compound	space group	functional	surface energy [J/m²]
tetragonal Ru$_{2}$CaP$_{2}$(110)	I4/mmm, no. 139	ML-DFT (r2SCAN)	1.5